ML estimates for known or invented materials

Crystal & Space group & System & Method & Specific surface energy [J/m^2] \\
\hline
Mg2InTe & P-3m1 & (0001) surface & ML-DFT (r2SCAN) & 0.1 \\
Sc2HgS(112) surface & Cmcm, no. 63 & - & ML-r²SCAN+rVV10 & 1.2 \\
PbIr$_6$Y$_{12}$ & Im$\bar{3}$, no. 204 & (301) facet & ML-DFT (r2SCAN) & 1.2 \\
Hg$_2$Mg & P4/nmm, no. 129 & (112) facet & ML-DFT (r2SCAN) & 0.4 \\